Estimates for ideal, clean interfaces

According to ML-predicted r2SCAN+rVV10, Pmmn Cu<sub>3</sub>Sn (001) covered by I4<sub>1</sub>/amd tungsten monoboride (001) has an interface separation energy of 2.55 J m⁻².
According to ML-predicted r2SCAN+rVV10, P-3m1 tantalum hemicarbide (10-10) covered by Pm-3m TmIn<sub>3</sub> (100) has an interface separation energy of 3.71 J m⁻².
According to ML-predicted r2SCAN+rVV10, Fm-3m nickel disilicide (111) covered by Fm-3m gold (100) has an interface separation energy of 2.49 J m⁻².
At the ML-predicted r2SCAN+rVV10 level, Cmcm indium phosphate (010) covered by P4/mmm potassium tetrachloroplatinate (201) shows an interface separation energy of 0.85 J m⁻².
At the ML-predicted r2SCAN+rVV10 level, F-43m silicon carbide (110) covered by Cmcm tin selenide (010) shows an interface separation energy of 1.45 J m⁻².
According to ML-predicted r2SCAN+rVV10, F-43m indium phosphide (110) covered by P-6m2 molybdenum monocarbide (10-10) (remark: this method failed a lab check: work of separation) has an interface separation energy of 1.69 J m⁻².
At the ML-predicted r2SCAN+rVV10 level, Pm-3m YZn (110) covered by Im-3m tungsten (100) shows an interface separation energy of 3.84 J m⁻².
According to ML-predicted r2SCAN+rVV10, Fm-3m TaN(100) on Imm2 SrSi6N8(100) (remark: this method failed a lab check: work of separation) has an interface separation energy of 2.42 J m⁻².
According to ML-predicted r2SCAN+rVV10, Pm-3m MgPd(111) on Pm-3m VTc(100) has an interface separation energy of 3.74 J m⁻².
At the ML-predicted r2SCAN+rVV10 level, Pnnm InS(100) on P4/nmm BiOBr(001) shows an interface separation energy of 0.19 J m⁻².
At the ML-predicted r2SCAN+rVV10 level, I4/m Ti4O5(101) on Fm-3m HgF2(111) (remark: this method failed a lab check: work of separation) shows an interface separation energy of 4.83 J m⁻².
At the ML-predicted r2SCAN+rVV10 level, Fd-3m zinc aluminate (100) covered by Pm-3m barium zirconate (100) shows an interface separation energy of 2.21 J m⁻².